Surrogate-model predictions

| compound | theory | remark | result |
|---|---|---|---|
| ζ-Fe2N-type W₂C(010) grown on hexagonal AgCoO₂(0001) | surrogate r2SCAN+rVV10 | this method failed a lab check: work of separation | interface separation energy 2.61 J m⁻² |
| hexagonal TaS₂(0001) grown on monoclinic HfTe₃(001) | surrogate r2SCAN+rVV10 | - | interface separation energy 0.35 J m⁻² |
| hexagonal AuSn(101̄1) grown on orthorhombic V₃B₄(001) | surrogate r2SCAN+rVV10 | - | interface separation energy 3.05 J m⁻² |
| cubic CoAl(110) grown on NaCl-type InTe(100) | surrogate r2SCAN+rVV10 | - | interface separation energy 1.45 J m⁻² |
| cubic NaBr(100) grown on cubic AgBr(111) | surrogate r2SCAN+rVV10 | - | interface separation energy 0.34 J m⁻² |
| orthorhombic FeB(210) grown on cubic TiIr₃(100) | surrogate r2SCAN+rVV10 | - | interface separation energy 4.54 J m⁻² |
| tetragonal TaRu(110) grown on cubic CaO(100) | surrogate r2SCAN+rVV10 | this method failed a lab check: work of separation | interface separation energy 1.96 J m⁻² |
| zircon-type HfSiO₄(100) grown on orthorhombic KAuO₂(011) | surrogate r2SCAN+rVV10 | - | interface separation energy 0.81 J m⁻² |
| Zn(0001) on TiB(210) (FeB structure) | surrogate r2SCAN+rVV10 | this method has passed no lab check, and failed one on pairs that react | work of interfacial separation per unit area 2.64 J m⁻² |
| orthorhombic Ag₂BaSnSe₄(010) grown on antifluorite Be₂C(111) | surrogate r2SCAN+rVV10 | - | interface separation energy 0.38 J m⁻² |
| orthorhombic Cu₃Ge(100) grown on ε-Ni₃N(0001) | surrogate r2SCAN+rVV10 | - | interface separation energy 4.02 J m⁻² |
| β-DyH₂(111) grown on body-centered cubic Nb(110) | surrogate r2SCAN+rVV10 | - | interface separation energy 2.28 J m⁻² |
| I41/amd ZrSiO4(110) on Pmn21 Te2SO7(010) | surrogate r2SCAN+rVV10 | - | interface separation energy 0.28 J m⁻² |
| body-centered cubic Ta(110) grown on B2 NdHg(110) | surrogate r2SCAN+rVV10 | - | interface separation energy 2.78 J m⁻² |
| hexagonal WC(112̄0) grown on NaCl-type NaI(100) | surrogate r2SCAN+rVV10 | this method failed a lab check: work of separation | interface separation energy 0.62 J m⁻² |
| inverse perovskite Ti₃AlN(110) grown on cubic ScPt(111) | surrogate r2SCAN+rVV10 | - | interface separation energy 4.09 J m⁻² |
| R-3m Sr3P2O8(01-12) on Pnnm In4Te3(010) | surrogate r2SCAN+rVV10 | - | interface separation energy 0.38 J m⁻² |
| orthorhombic ZrGe₂(010) grown on rhombohedral RbPrSe₂(0001) | surrogate r2SCAN+rVV10 | this method failed a lab check: work of separation | interface separation energy 0.44 J m⁻² |
| I41/amd YSi2(103) on P63/mmc Ti3SiC2(0001) | surrogate r2SCAN+rVV10 | - | interface separation energy 3.63 J m⁻² |
| Pm-3m TmTl(100) on Fd-3m ZnGa2O4(100) | surrogate r2SCAN+rVV10 | this method failed a lab check: work of separation | interface separation energy 4.37 J m⁻² |
| R-3m RbLuS2(10-14) on R-3m Bi2Te3(0001) | surrogate r2SCAN+rVV10 | - | interface separation energy 0.32 J m⁻² |
| orthorhombic Nb₂B₃(010) grown on tetragonal CaO₂(001) | surrogate r2SCAN+rVV10 | this method failed a lab check: work of separation | interface separation energy 6.51 J m⁻² |
| body-centered cubic Ag₃PO₄(110) grown on tetragonal Cu₂ZnSiTe₄(110) | surrogate r2SCAN+rVV10 | - | interface separation energy 0.91 J m⁻² |
| high-temperature BaSiO₃(001) grown on cubic BaS(100) | surrogate r2SCAN+rVV10 | - | interface separation energy 0.79 J m⁻² |